Machine-learning estimates, not calculations

Within estimated r2SCAN+rVV10, NbO(100) (Pm-3m)/GaSb(100) (F-43m) (remark: this method failed a lab check: work of separation) is found to have a work of separation of 2.51 J m⁻². In(001) (I4/mmm)/Ti3Al(10-10) (P63/mmc) was studied in estimated r2SCAN+rVV10, where its work of separation equals 2.68 J m⁻². P6/mmm YSi2(10-11) on P63/mmc PtSb(10-11) was studied in estimated r2SCAN+rVV10, where its work of separation equals 2.35 J m⁻². P4/mcc TaTe4(100) on Pm-3m ScPt(110) was studied in estimated r2SCAN+rVV10, where its work of separation equals 1.22 J m⁻². FeNi(101) (P4/mmm)/Sm2O2Te(101) (I4/mmm) was studied in estimated r2SCAN+rVV10 (remark: this method failed a lab check: work of separation), where its work of separation equals 1.52 J m⁻². Cu2CdGeTe4(103) (I-42m)/RuAs2(010) (Pnnm) was studied in estimated r2SCAN+rVV10, where its work of separation equals 0.99 J m⁻². Ni3Si(110) (Pm-3m)/Si2N2O(110) (Cmc21) was studied in estimated r2SCAN+rVV10 (remark: this method failed a lab check: work of separation), where its work of separation equals 2.41 J m⁻². W5Si3(100) (I4/mcm)/BaS3(001) (P-421m) was studied in estimated r2SCAN+rVV10 (remark: this method failed a lab check: work of separation), where its work of separation equals 1.94 J m⁻². Within estimated r2SCAN+rVV10, Mo2N(101) (I41/amd)/Ca2Sn(100) (Pnma) (remark: this method failed a lab check: work of separation) is found to have a work of separation of 2.18 J m⁻². Zn(0001) on SrSnO3(001) (orthorhombic perovskite structure) was studied in estimated r2SCAN+rVV10 (remark: this method failed a lab check: a work of adhesion's change between two substrates), where its work of separation equals 1.21 J m⁻². ZrSiO4(110) (I41/amd)/MgF2(100) (P42/mnm) was studied in estimated r2SCAN+rVV10, where its work of separation equals 1.97 J m⁻². Sn(100) on CoO-terminated PtCoO2(01−11) was studied in estimated r2SCAN+rVV10 (remark: this method has passed no lab check, and failed one on pairs that react), where its work of separation equals 1.93 J m⁻².